Machine-learning estimates, not calculations

Task: estimate the ML-predicted r2SCAN+rVV10 result for tetragonal HfH2 (101) covered by tetragonal Co2B (101).
Answer: work of separation 3.45 J/m²

Task: estimate the ML-predicted r2SCAN+rVV10 result for cubic Si (100) covered by tetragonal Cu2ZnSnSe4 (100).
Answer: work of separation 1.76 J/m²

Q: What does ML-predicted r2SCAN+rVV10 give for orthorhombic Nb3B4 (001) covered by hexagonal NiSb (0001)?
A: The work of separation is 4.93 J/m².

Task: estimate the ML-predicted r2SCAN+rVV10 result for the Ag (001)/NbSi2 (0001) interface (remark: this method has passed no lab check, and failed one on pairs that react).
Answer: work of separation 2.31 J/m²

Task: estimate the ML-predicted r2SCAN+rVV10 result for Pm-3m ErMg(100) on Cmc21 Ge2ON2(110) (remark: this method failed a lab check: work of separation).
Answer: work of separation 3.84 J/m²

Task: estimate the ML-predicted r2SCAN+rVV10 result for cubic ZnS (110) covered by orthorhombic Na2S5 (011).
Answer: work of separation 0.23 J/m²

Task: estimate the ML-predicted r2SCAN+rVV10 result for hexagonal Zr (10-11) covered by tetragonal SrNb4O6 (001).
Answer: work of separation 2.32 J/m²

Task: estimate the ML-predicted r2SCAN+rVV10 result for cubic Bi2Ir2O7 (111) covered by tetragonal TiAl3 (001).
Answer: work of separation 3.63 J/m²

Task: estimate the ML-predicted r2SCAN+rVV10 result for the Zr (0001)/B-terminated Mo2B (001) interface (remark: this method has passed no lab check, and failed one on pairs that react).
Answer: work of separation 4.65 J/m²

Task: estimate the ML-predicted r2SCAN+rVV10 result for Pm-3m Cu3Au(111) on Pnma Fe3C(010).
Answer: work of separation 3.45 J/m²

Q: What does ML-predicted r2SCAN+rVV10 give for rhombohedral B13C2 (0001) covered by hexagonal NbN (10-11)?
A: The work of separation is 3.88 J/m².

Q: What does ML-predicted r2SCAN+rVV10 give for orthorhombic LaYO3 (100) covered by trigonal HfTe2 (0001) (remark: this method failed a lab check: work of separation)?
A: The work of separation is 0.51 J/m².